Rough figures, taken from calculations and perturbed at random.

Question: For the Ir(100)–ML PtSe2 interface, what is the unrelaxed work of separation W_sep in approximate r²SCAN+rVV10? Answer: about 2.45 J/m^2.
What does approximate DFT (r2SCAN) give for the lowest total energy found for defects 4.64 Å apart minus that of the nearest pair in the +3 charge state of a complex of an O-site vacancy and a Hf-for-La substitution in hexagonal La2O3? about 1.18 eV.
The table lists the approximate DFT (r2SCAN) Em along [0 0 1] for diffusion of interstitial He in SnO2 (P42/mnm, No. 136, rutile, charge state 0) as about 0.0 eV.
The value we adopt for the approximate DFT (r2SCAN) energy barrier for three-dimensional migration of diffusion of interstitial B in Al (Fm-3m, No. 225, fcc) is about 1.48 eV.
At the approximate DFT (r2SCAN) level, the pair binding energy for Mo_In^{3+} + V_In^{0} -> (Mo_In–V_In)^{3+} (positive = bound) for a complex of an In-site vacancy and a Mo-for-In substitution in bixbyite In2O3 (Ia-3, No. 206) (remark: the host may rearrange around Mo_In–v_In(+3)) is 1.10 eV.
System: Mg replacing Al or Ga at the interface of Al0.25Ga0.75As grown on GaAs(001) (0.78 x 10^14 cm^-2); functional: approximate DFT (r2SCAN); segregation energy E_seg from the Al0.25Ga0.75As interior: -0.1 eV.
Using approximate hybrid DFT (HSE06), we find that the pair binding energy for neutral pair from neutral constituents (positive = bound) for a complex of an interstitial Cr atom and an In substitutional in diamond cubic Si (Fd-3m, No. 227) is about 1.39 eV.
